Rough figures, taken from calculations and perturbed at random

Calculations on S occupying one O site in the first coordination shell of substitutional F on the O site in monoclinic HfO2 with approximate HSE06 (remark: a level of F_O–S_O may be missing) yield a binding energy (positive if they attract) (F_O(+1) + S_O(+2) → F_O–S_O(+3)) of -0.01 eV.

With approximate HSE06, we obtain for the first-neighbour pair formed by the O interstitial and the P-on-Si substitution in 4H-SiC (P63mc) a binding energy with pair and constituents neutral of 0.5 eV.